Surrogate-model predictions

We ran ML-predicted DFT-HSE06 on Ni_i–Ca_Hf in monoclinic HfO2 [P2_1/c] and found that its E_bind (positive = bound) for Ca_Hf²⁻ + Ni_i²⁺ → (Ca_Hf-Ni_i)⁰ is 1.49 eV.